Every entry in this file is a machine-learned estimate of what the listed functional would return, not a calculated or measured result. Some random noise has been added.

The estimated HSE06 number for the defect-pair binding energy of the Ag-on-Ga substitution paired with a single F atom replacing Sb at nearest-neighbour distance in zinc-blende GaSb (remark: all defects neutral) is 1.7 eV.
Estimated HSE06 defect-pair binding energy (all species neutral, positive for attraction) for the nearest-neighbour pair of Se at a site normally held by As and a single Hf atom replacing Ga in zinc-blende GaAs: 0.3 eV.
In the estimated HSE06 description of a substitutional Mo atom in the first coordination shell of one Cl atom in an interstitial position in diamond, the complex binding energy (sum of the two neutral formation energies minus that of the neutral pair) is 3.54 eV.
Our estimated HSE06 estimate of the pair binding strength (energy by which the neutral pair lies below its separate neutral constituents) for a defect pair in Si2N2O (Cmc21) with the Ca-on-N substitution next to Sb occupying one O site is 1.8 eV.
For a defect pair in zinc-blende GaSb with an extra vanadium atom between lattice sites next to the La_Ga substitutional defect, the neutral complex binding energy at the estimated HSE06 level of theory is about 1.4 eV.
Entry for the Pt-on-Al substitution next to the O vacancy in LaAlO3 (R-3c): estimated HSE06 pair stabilization energy (energy saved by combining two neutral defects into a neutral complex) = 2.8 eV.
Estimated pair binding energy (energy of the isolated neutral defects minus that of the neutral pair) for Zn on the Sn sublattice immediately neighbouring interstitial Na in SnO (estimated HSE06): 0.9 eV.
For the 1NN complex of a single Fe atom replacing Ge with the V_O defect in quartz-type GeO2, the estimated HSE06 neutral-state binding energy is about 2.2 eV.
Turning to a defect pair in anatase TiO2 with an extra H atom between lattice sites next to interstitial Cl, the estimated HSE06 neutral-pair binding energy (positive when the pair is more stable than its separate neutral parts) amounts to about 3.5 eV.
Estimated binding energy (cost of moving the two defects far apart, all species neutral) for hafnon, HfSiO4 with an extra W atom between lattice sites sitting right next to Fe at an interstitial site (estimated HSE06): 0.82 eV.
For the complex binding energy (sum of the two neutral formation energies minus that of the neutral pair) of a defect pair in Si3N4 with Sb occupying one N site next to a single S interstitial, estimated HSE06 yields about 2.6 eV.
The value we adopt for the estimated HSE06 neutral-pair binding energy of the Ti_Ga substitutional defect and the Mg_Ga substitutional defect on neighbouring sites in zinc-blende GaAs is about 1.5 eV.
Estimated HSE06 neutral-pair binding energy for the 1NN complex of the S_O substitutional defect with the Bi_O substitutional defect in TiO2 (P42/mnm): 1.8 eV.
The short answer is that the estimated HSE06 pair binding energy (neutral charge states, negative if unbound) for a complex of substitutional W on the Cu site and Na at a site normally held by Cu at nearest-neighbour separation in cuprite Cu2O is 1.3 eV.
Estimated HSE06 | a single Cd atom replacing Si adjacent to Na occupying one Si site in SiO2 (P3221) (remark: all defects neutral) | defect-defect binding energy | 4.7 eV
What does estimated HSE06 give for the complex binding energy (sum of the two neutral formation energies minus that of the neutral pair) of the nearest-neighbour configuration of the B interstitial and the Ag-on-La substitution in rhombohedral LaAlO3? 6.7 eV.
